Compound	Space group	Method	Estimated band gap [eV]
PRuScSi	P4/nmm	ML-HSE	0.00
Li2TiCl4	C2/m	ML-HSE	2.75
CsCuMoTe4	I-4	ML-DD-r²SCANH with spin-orbit coupling	1.04
Ba4Mn8O6Sb4Se	I4/mmm	ML-HSE	0.80
CaMgO8Ta2	I2_13	ML-HSE	4.30
Gd2O5Ti	P2_1/c	ML-HSE	5.48
Cd2In2Te5	P2_1	ML-HSE	1.57
Cu2O8Pd3	C2/m	ML-HSE	2.17
Ca4Fe3O10	P-1	ML-HSE	0.15
ordered Mg0.75Zn0.25O	P-43m	ML-HSE	4.34
InNbO7Te	Cm	ML-DD-r²SCANH with spin-orbit coupling	4.64
AgBeInMgTe4	Cc	ML-evGW0	2.27
AlN2Sr	P4/nmm	ML-HSE	0.00
Br4CuIn	Cmm2	ML-HSE	2.33
Be3F12K2Sr2	P2_13	ML-HSE	9.49
Cu2SbSn	C2/m	ML-HSE	0.00
Al3Mg5O22Sb3	P3m1	ML-HSE	3.69
BiGdNbO6	P42nm	ML-HSE	0.03
AtBiTe	P3m1	ML-HSE	1.33
CaCrCuTe3	P2_1/m	ML-HSE	0.31
Al2LiS2Sb	I-4m2	ML-HSE	1.80
MnO8W2	P2_13	ML-HSE	3.86
ordered EuMg0.5Cd0.5S2	Pm	ML-HSE	1.40
MnO11S2Sb2Zn	R-3m	ML-HSE	4.56